SrNiGa (Pnma, no. 62)
functional: ML-DFT (r2SCAN)
plasma energy ħω_p: 3.25 eV

Hf6Fe16Ga7 (I4/mmm, no. 139)
functional: ML-DFT (r2SCAN)
plasma energy ħω_p: 2.23 eV

ThFeGe (P-62m, no. 189)
functional: ML-DFT (r2SCAN)
plasma energy ħω_p: 1.77 eV

Mg3V4Al7 (C2/m)
functional: ML-DFT (r2SCAN)
plasma energy ħω_p: 1.90 eV

Y3NiAl3Si2 (P-62m, no. 189)
functional: ML-DFT (r2SCAN)
plasma energy ħω_p: 3.17 eV

VGe4Ga3 (P4/mmm, no. 123)
functional: ML-DFT (r2SCAN)
plasma energy ħω_p: 3.83 eV

Ni2Te4Br (Cmcm, no. 63)
functional: ML-r²SCAN+rVV10
plasma energy ħω_p: 2.72 eV

Mg12MnIn4Ir9 (P-1, no. 2)
functional: ML-r²SCAN, from the Fermi surface
mean intraband plasma frequency: 2.76 eV

Nb3CrFe8 (R3m, no. 160)
functional: ML-DFT (r2SCAN)
plasma energy ħω_p: 2.70 eV

Cu2Sb8Ir3Pt10 (P21/m, no. 11)
functional: ML-DFT (r2SCAN)
plasma energy ħω_p: 3.35 eV

Zr2SnSi3 (Cmcm, no. 63)
functional: ML-DFT (r2SCAN)
plasma energy ħω_p: 3.42 eV

Cs2K6V3Te12Ru3 (R3m, no. 160)
functional: ML-r²SCAN+rVV10
plasma energy ħω_p: 0.58 eV

Sc8Ru2Pd (Imm2, no. 44)
functional: ML-DFT (r2SCAN)
plasma energy ħω_p: 1.83 eV

TiV6Cr2 (C2/m)
functional: ML-DFT (r2SCAN)
plasma energy ħω_p: 3.82 eV

Ca2Pt (Pnma, no. 62)
functional: an ML model of the bands' velocities (r²SCAN, with PBEsol's spin-orbit correction)
ħω_p (r²SCAN): 2.59 eV

Ta4Ag (C2/m)
functional: ML-DFT (r2SCAN)
plasma energy ħω_p: 4.55 eV

LaRu2B6 (Immm, no. 71)
functional: ML-DFT (r2SCAN)
plasma energy ħω_p: 3.40 eV

Ca3Cu12Ni2Au (P1)
functional: ML-DFT (r2SCAN)
plasma energy ħω_p: 3.96 eV

VNi3Co2 (Cmmm, no. 65)
functional: ML-DFT (r2SCAN)
plasma energy ħω_p: 3.33 eV

La2Mg3Fe13CoNi9O39 (R-3m, no. 166)
functional: ML-r²SCAN+U
plasma energy ħω_p: 1.41 eV

CoNiPt6 (P4/mmm)
functional: ML-DFT (r2SCAN)
plasma energy ħω_p: 5.95 eV

Ni3Pt (P63/mmc, no. 194)
functional: ML-DFT (r2SCAN)
plasma energy ħω_p: 5.70 eV

Nb2VSe4 (C2/m, no. 12)
functional: ML-DFT (r2SCAN)
plasma energy ħω_p: 1.47 eV

Pd4TlAl3 (Cmm2, no. 35)
functional: ML-DFT (r2SCAN)
plasma energy ħω_p: 5.05 eV